Machine-learning estimates, not calculations

Crystal & Space group & System & Functional & Migration barrier [eV] \\
\hline
TiO2 & P42/mnm & Zn migration by the vacancy mechanism, rutile, on Ti's site, paired with a vacancy of Ti, charge -6 & ML-HSE06 & 1.57 \\